Estimates, from a fitted model

Each compound, then its ML-estimated elastic stiffness c_33 [gigapascals]
CaCo3Cr2Dy2O10: 290
TlAsS4: 38
H₂Ni: 220
Rh₂YbB₂C: 300
In₀.₉₂B₀.₀₈PS₄: 39
Cr₂As₈Pd: 170
GaN0.95As0.05: 350
HgAl₂Cs₃F₁₁: 52
La₁.₉₁Sr₀.₀₉CuO₄: 260
CaP₂CO₈: 120
SeS₂: 60
Pr₂Si₂Se₇: 76
Mo₅Si₀.₉₈Ge₀.₀₂B₂: 410
RbSmS₁.₉₆Se₀.₀₄: 80
LaAlTeO6: 190
WPr₆O₁₂: 240
rhombohedral Tl₃AsO₃ (R3m): 44
RuSi₂: 370
AgYSe2: 80
InTlO₂: 180
Ce₂Ba₆SI₆O₅: 35
Sc₂Se₃: 100
Mn₂LuB₂C: 310
PrSeF: 130